Machine-learning estimates, not calculations

Crystal & Space group & System & Method & Result \\
\hline
wurtzite GaN & P63mc & Al on Ga's site next to interstitial Mn & ML-predicted DFT-HSE06 & binding energy (Fermi level in the middle of the gap, isolated defects minus complex) 0.05 eV \\
hexagonal La2O3 & P-3m1 & Ca on La's site next to interstitial C & ML-DFT-HSE06 & binding energy (Ca_La¹⁻ + C_i²⁺ ⇌ (Ca_La–C_i)¹⁺, isolated defects minus complex) 0.88 eV \\
gallium arsenide (GaAs) & - & complex formed by phosphorus incorporated on the gallium sublattice and silver incorporated on the gallium sublattice & surrogate DFT-HSE06 & binding energy (Ag_Ga¹⁻ + P_Ga²⁺ ⇌ (Ag_Ga–P_Ga)¹⁺, isolated defects minus complex) 0.83 eV \\
bixbyite indium oxide & - & complex formed by boron incorporated on the indium sublattice and aluminum incorporated on the indium sublattice & ML-predicted DFT-HSE06 & binding energy (neutral pair from neutral constituents, isolated defects minus complex) 0.02 eV \\
diamond cubic Si & Fd-3m & S on Si's site next to interstitial Cu & surrogate DFT-HSE06 & binding energy (Fermi level in the middle of the gap, isolated defects minus complex) 0.6 eV \\
wurtzite ZnO & P63mc & Nb on Zn's site next to S on O's site & ML-estimated DFT-HSE06 & binding energy (neutral pair from neutral constituents, isolated defects minus complex) 0.01 eV \\
3C-silicon carbide & - & complex formed by the hydrogen interstitial and the cobalt interstitial & surrogate DFT-HSE06 & binding energy (neutral pair from neutral constituents, isolated defects minus complex) 2.01 eV \\
alpha-quartz silica & No. 154 & complex formed by nitrogen incorporated on the oxygen sublattice and lutetium incorporated on the silicon sublattice & surrogate DFT-HSE06 & binding energy (Fermi level at the conduction band minimum, isolated defects minus complex) -1.56 eV \\
cubic scandium oxide & No. 206 & complex formed by zirconium incorporated on the scandium sublattice and carbon incorporated on the oxygen sublattice & ML-predicted DFT-HSE06 & binding energy (C_O²⁻ + Zr_Sc¹⁺ ⇌ (C_O–Zr_Sc)¹⁻, isolated defects minus complex) 1.24 eV \\
α-alumina & No. 167 & complex formed by zinc incorporated on the aluminum sublattice and iron incorporated on the aluminum sublattice & surrogate DFT-HSE06 & binding energy (Fermi level in the middle of the gap, isolated defects minus complex) 0.13 eV \\
monoclinic hafnium oxide & - & complex formed by tellurium incorporated on the oxygen sublattice and barium incorporated on the hafnium sublattice & surrogate DFT-HSE06 & binding energy (Ba_Hf⁰ + Te_O⁴⁺ ⇌ (Ba_Hf–Te_O)⁴⁺, isolated defects minus complex) 3.94 eV \\
alpha-quartz germanium dioxide & - & complex formed by yttrium incorporated on the germanium sublattice and magnesium incorporated on the germanium sublattice & surrogate DFT-HSE06 & binding energy (Mg_Ge⁰ + Y_Ge¹⁻ ⇌ (Mg_Ge–Y_Ge)¹⁻, isolated defects minus complex) 1.59 eV \\
aluminum nitride (AlN) & - & complex formed by the chromium interstitial and the carbon interstitial & ML-estimated DFT-HSE06 & binding energy (C_i¹⁺ + Cr_i²⁺ ⇌ (C_i–Cr_i)³⁺, isolated defects minus complex) -0.12 eV \\
monoclinic zirconia & - & complex formed by phosphorus incorporated on the zirconium sublattice and magnesium incorporated on the zirconium sublattice & ML-estimated DFT-HSE06 & binding energy (Fermi level in the middle of the gap, isolated defects minus complex) 0.86 eV \\
cubic Y2O3 & Ia-3 & Al on Y's site next to S on O's site & surrogate DFT-HSE06 & binding energy (Al_Y¹⁻ + S_O¹⁻ ⇌ (Al_Y–S_O)²⁻, isolated defects minus complex) 0.89 eV \\
β-Ga2O3 & C2/m & Ta on Ga's site next to Ti on Ga's site & estimated DFT-HSE06 & binding energy (Ta_Ga¹⁺ + Ti_Ga⁰ ⇌ (Ta_Ga–Ti_Ga)¹⁺, isolated defects minus complex) 0.14 eV \\
zinc-blende Si0.5Ge0.5 & - & complex formed by a silicon monovacancy and magnesium incorporated on the germanium sublattice, alloy with ordered site occupancy & ML-estimated DFT-HSE06 & binding energy (Mg_Ge²⁻ + V_Si⁰ ⇌ (Mg_Ge–V_Si)²⁻, isolated defects minus complex) 1.25 eV \\
2H-molybdenum disulfide & No. 194 & complex formed by lanthanum incorporated on the molybdenum sublattice and arsenic incorporated on the molybdenum sublattice & surrogate DFT-HSE06 & binding energy (neutral pair from neutral constituents, isolated defects minus complex) 1.06 eV \\
zinc-blende GaSb & F-43m & Mn on Ga's site next to interstitial H & surrogate DFT-HSE06 & binding energy (Mn_Ga¹⁻ + H_i¹⁺ ⇌ (Mn_Ga–H_i)⁰, isolated defects minus complex) 0.62 eV \\
cuprous oxide (Cu2O) & No. 224 & complex formed by the hydrogen interstitial and sulfur incorporated on the oxygen sublattice & ML-estimated DFT-HSE06 & binding energy (S_O⁰ + H_i⁰ ⇌ (S_O–H_i)⁰, isolated defects minus complex) -0.06 eV \\
anatase titanium dioxide & - & complex formed by silver incorporated on the titanium sublattice and silver incorporated on the titanium sublattice & ML-estimated DFT-HSE06 & binding energy (Ag_Ti⁰ + Ag_Ti¹⁺ ⇌ (Ag_Ti–Ag_Ti)¹⁺, isolated defects minus complex) 0.63 eV \\
beta-Si3N4 & P63/m & Fe on Si's site next to Hf on Si's site & ML-predicted DFT-HSE06 & binding energy (neutral pair from neutral constituents, isolated defects minus complex) 0.32 eV \\
magnesium oxide (MgO) & - & complex formed by strontium incorporated on the magnesium sublattice and beryllium incorporated on the magnesium sublattice & estimated DFT-HSE06 & binding energy (Fermi level at the conduction band minimum, isolated defects minus complex) 0.43 eV \\
ordered Hf0.5Zr0.5O2 & No. 7 & complex formed by sulfur incorporated on the oxygen sublattice and arsenic incorporated on the hafnium sublattice, alloy with ordered site occupancy & estimated DFT-HSE06 & binding energy (As_Hf¹⁻ + S_O⁰ ⇌ (As_Hf–S_O)¹⁻, isolated defects minus complex) 1.02 eV \\